Machine-learning estimates, not calculations

sapphire (alumina), Li_Al-Y_Al complex by estimated HSE06 => binding energy (positive if they attract) (Li_Al(+1) + Y_Al(0) → Li_Al–Y_Al(+1)) 0.77 eV
monoclinic HfO2 (P21/c), Re on Hf's site next to interstitial O by ML-predicted HSE06 => binding energy (positive if they attract) (between neutral defects) 2.64 eV
4H-SiC (P63mc), F on Si's site next to Mg on Si's site by ML-estimated HSE06 => binding energy (positive if they attract) (F_Si(+1) + Mg_Si(-2) → F_Si–Mg_Si(-1)) 1.95 eV
BN (F-43m), Ba on B's site next to Ta on B's site by ML-HSE06 => binding energy (positive if they attract) (Ba_B(-1) + Ta_B(+2) → Ba_B–Ta_B(+1)) 1.96 eV
zircon-type hafnium silicate, Ba_Hf-Sr_Si complex by estimated HSE06 => binding energy (positive if they attract) (Ba_Hf(-2) + Sr_Si(-1) → Ba_Hf–Sr_Si(-3)) 0.17 eV
wurtzite gallium nitride (P63mc), Ge_Ga-Ga_i complex by ML-HSE06 => binding energy (positive if they attract) (Ge_Ga(+1) + Ga_i(+1) → Ge_Ga–Ga_i(+2)) -0.23 eV
ceria (CeO2) (Fm-3m), Be_Ce-V_Ce complex by ML-predicted HSE06 => binding energy (positive if they attract) (Be_Ce(-2) + v_Ce(-1) → Be_Ce–v_Ce(-3)) 0.99 eV
sphalerite (zinc sulfide), W_Zn-W_Zn complex by ML-predicted HSE06 => binding energy (positive if they attract) (W_Zn(+1) + W_Zn(+1) → W_Zn–W_Zn(+2)) 0.21 eV
cubic BAs (F-43m), complex formed by a Zn-on-B substitution and K at an interstitial site by surrogate HSE06 => binding energy (positive if they attract) (Fermi level at the valence band's top) 0.49 eV
β-Ga2O3 (C2/m), C on Ga's site next to P on O's site by estimated HSE06 => binding energy (positive if they attract) (between neutral defects) 3.76 eV
C (Fd-3m), Ge on C's site next to interstitial O by ML-predicted HSE06 => binding energy (positive if they attract) (Fermi level at mid-gap) 0.03 eV
HZO (Pc), Li_Zr-W_Hf complex, ordered alloy by ML-HSE06 => binding energy (positive if they attract) (Li_Zr(-3) + W_Hf(-1) → Li_Zr–W_Hf(-4)) -0.24 eV
wurtzite ZnO (P63mc), In on Zn's site next to interstitial Co by ML-estimated HSE06 => binding energy (positive if they attract) (between neutral defects) -0.61 eV
monoclinic ZrO2 (P21/c), interstitial H next to interstitial vanadium (V, which isn't a vacancy) by ML-HSE06 => binding energy (positive if they attract) (H_i(+1) + vanadium_i(0) → H_i–vanadium_i(+1)) 0.61 eV
cubic yttrium oxide (Ia-3), C_Y-Sn_Y complex by surrogate HSE06 => binding energy (positive if they attract) (C_Y(+1) + Sn_Y(+1) → C_Y–Sn_Y(+2)) 0.71 eV
IGZO (P2/m), Sn_In-Y_In complex, ordered alloy by ML-estimated HSE06 => binding energy (positive if they attract) (Sn_In(+1) + Y_In(0) → Sn_In–Y_In(+1)) 0.04 eV
diamond cubic Si (Fd-3m), Cl on Si's site next to interstitial Fe by surrogate HSE06 => binding energy (positive if they attract) (Cl_Si(0) + Fe_i(0) → Cl_Si–Fe_i(0)) 1.17 eV
alpha-quartz silica, Sn_Si-Zn_Si complex by ML-predicted HSE06 => binding energy (positive if they attract) (between neutral defects) 0.56 eV
zinc-blende SiGe (F-43m), V_Ge-Si_i complex, ordered alloy by ML-estimated HSE06 => binding energy (positive if they attract) (Fermi level at the valence band's top) 3.38 eV
wurtzite aluminum nitride (P63mc), Fe_Al-V_N complex by estimated HSE06 => binding energy (positive if they attract) (between neutral defects) 2.61 eV
tetragonal strontium titanate, K_Sr-V_O complex by estimated HSE06 => binding energy (positive if they attract) (Fermi level at the conduction band's bottom) -0.15 eV
cuprite cuprous oxide, Ti_Cu-Fe_i complex by ML-estimated HSE06 => binding energy (positive if they attract) (Ti_Cu(+1) + Fe_i(+1) → Ti_Cu–Fe_i(+2)) -0.37 eV
A-lanthanum oxide, C_O-F_i complex by ML-estimated HSE06 => binding energy (positive if they attract) (C_O(+2) + F_i(-1) → C_O–F_i(+1)) 1.43 eV
ZB gallium arsenide, Cl_i-Cr_i complex by estimated HSE06 => binding energy (positive if they attract) (Fermi level at mid-gap) 0.79 eV
diamond-cubic germanium, Bi_Ge-V_Ge complex by surrogate HSE06 => binding energy (positive if they attract) (Bi_Ge(+1) + v_Ge(-3) → Bi_Ge–v_Ge(-2)) 1.64 eV
beta-Si3N4 (P63/m), B on Si's site next to Li on Si's site by estimated HSE06 => binding energy (positive if they attract) (between neutral defects) 1.09 eV
wurtzite BeO (P63mc), W on Be's site next to interstitial Co by ML-predicted HSE06 => binding energy (positive if they attract) (Fermi level at mid-gap) 0.06 eV
rutile tin dioxide, Mn_Sn-Ta_Sn complex by ML-HSE06 => binding energy (positive if they attract) (Mn_Sn(+2) + Ta_Sn(+1) → Mn_Sn–Ta_Sn(+3)) -0.5 eV